Machine-learning estimates for possibly hypothetical materials:

HfMo2 on AlN(0001) | ML-DFT (r2SCAN) | interfacial energy per unit area (γ$_{int}$) 1.82 J/m^2
amorphous 66.3ZnO–18.9GeO$_{2}$–5.3In$_{2}$O$_{3}$–9.5SnO$_{2}$ (mol%) | ML-r2SCAN+rVV10 (remark: a learned potential made the glass) | mass density (ρ) 5.63 g cm⁻³
TmMg(110)/AgIn$_{5}$Se$_{8}$(001) interface | ML-r2SCAN+rVV10 (remark: this method failed a lab check) | work of separation 2.53 J/m^2
P42/nmc ZrO2(101) on P63mc BeO(0001)A | ML-r2SCAN+rVV10 (remark: this method failed a lab check) | work of separation 2.15 J/m^2
a-Ge$_{42}$As$_{5}$Te$_{53}$ | ML-r2SCAN+D3 (remark: a learned potential made the glass) | ΔE$_{f}$ 0.06 eV per atom
NaPr$_{4}$Mg$_{2}$O$_{4}$F$_{9}$ (#36) | ML-hybrid DFT (HSE06) (remark: 4f levels left out) | predicted band gap E$_{g}$ 6.26 eV
Cd$_{4}$ZnTe$_{5}$ (#160), $\mathrm{In_{Cd}}$ | ML-hybrid DFT (HSE06) (remark: further charges may be stable) | ε(+1/0) − E$_{v}$ 1.59 eV
HfGe on InGaAs2(001) | ML-r2SCAN with HSE06 band edges (remark: this method failed a lab check) | n-type barrier height -0.10 eV